Machine-learning estimates, not calculations

{"formula": "orthorhombic Cu2GeTe3(010) on γ-Sr2GeSe4(100)", "xc": "ML-predicted r2SCAN+rVV10", "remark": "this method failed a lab check: work of separation", "ideal work of separation (W_sep) [J m⁻²]": 0.47}